The ML-estimated Debye θ of the scandium rhodium silicide ScRhSi is usually quoted as 394 K. The material of interest, the manganese iridium cobalt boride Mn2.15Ir4.9Co0.1B2, has an ML-estimated Debye characteristic temperature of 522 K.